# Approximate values from a learned model for materials that may not exist (not calculations)

## SnLa4PbS8 (I-4, no. 82), S-on-La antisite defect (S_{La})
ML-r2SCAN with HSE06 band edges results
remark: further charges may be stable
(1+/0) level relative to the valence band maximum: 0.36 eV

## Fm-3m Au(111) on I-42d AgGaSe2(101)
ML-r2SCAN+rVV10 results
remark: this method failed a lab check
interfacial work of separation: 1.03 J/m^2

## La0.5Bi0.5Sc0.5In0.5O3/PbTiO3 on BiYO3(001)
an ML model of a dielectric-dependent hybrid + SOC results
remark: this method failed a lab check
valence band offset of La0.5Bi0.5Sc0.5In0.5O3 with respect to PbTiO3: -0.42 eV

## Hf2UN3 (P-3m1, no. 164)
ML-r²SCAN results
formation energy per atom: -1.80 eV per atom